Ca2Mn3Pb6Br24 (space group C2/m)
functional: ML-r²SCAN+U+rVV10 shifted to the HSE06 gap
refractive index at long wavelengths: 2.1

Ni3CuCa4 (space group Pmm2)
functional: ML-DFT-r2SCAN
elastic constant (C12): 29 GPa

ZnAuCuBa2 (space group P2_1/m)
functional: ML-DFT-r2SCAN
cohesive energy: 2.9 eV/atom

Pd5IrZr6 (space group Immm)
functional: ML-DFT-r2SCAN
absorption of a small sphere in water (400 to 700 nm): 24 μm²/μm³

Sn2Cd4Rb6H9F9 (space group P-3m1)
functional: ML-DFT-r2SCAN
distance to the next conduction band: 0.6 eV

MoY2O6 (space group P2_12_12_1)
functional: ML-DFT-r2SCAN
largest shear d: 12 pC/N

NpC2 (space group Fm-3m)
functional: ML-DFT-r2SCAN
density: 11 g/cm³

InSr4Si (space group C2/c)
functional: ML-DFT-r2SCAN
states at the Fermi level: 0.35 per eV per atom

RhCa2Si2 (space group C2/m)
functional: ML-DFT-r2SCAN
width of hyperbolic range: 0.00 eV

Tb2PdAl6Si4 (space group R-3m)
functional: ML-DFT-r2SCAN
wavelength (dip in reflectance): 448 nm

Al2C2I3H3F5 (space group C2/c)
functional: ML-DFT-r2SCAN
vibrational free energy (298 K): 80 meV/atom

ZrNb5Ni5 (space group C2/m)
functional: ML-DFT-r2SCAN
interband ε2 (3 eV): 21

Ru2SrBa3O9(110) surface (space group Pmn2_1)
functional: ML-r²SCAN+rVV10
tensile surface stress averaged over directions: 0.7 N/m

ZrSeGa2 (space group Cmcm)
functional: ML-DFT-r2SCAN
Young's modulus: 117 GPa

NiMgCaF6 (space group P4_2nm)
functional: ML-r²SCAN+U
mean sound speed: 3.6 km/s

V2Cu5O8 (space group Immm)
functional: ML-r²SCAN+U
density: 5.2 g/cm³

Mo3ZrO8 (space group P3m1)
functional: ML-DFT-r2SCAN
bulk over shear modulus: 2.2

ThGeH4Br4 (space group Fmm2)
functional: ML-r²SCAN+SOC
r2SCAN gap with the coupling: 3.1 eV

Mg2Ni2Al3 (space group C2/m)
functional: ML-DFT-r2SCAN
remark: probably metallic, and in good metals electrons carry most of the heat
minimum lattice thermal conductivity: 1.3 W/(m K)

CrTlO2 (space group R3m)
functional: ML-DFT-r2SCAN
distance to the next conduction band of its spin: 0.7 eV

Ir14BiNi2Y7 (space group Amm2)
functional: ML-DFT-r2SCAN
width of hyperbolic range: 0.00 eV

MgHgTeSe (space group I212121)
functional: ML-r²SCAN+rVV10
estimated least direct gap slope with log volume: -2.6 eV

AgHf2Br9 (space group P2/c)
functional: ML-r²SCAN+rVV10
elastic constant (C44): 9 GPa

BiLa3S6 (space group R-3)
functional: ML-r²SCAN+rVV10
vibrational free energy (50 K): 30 meV/atom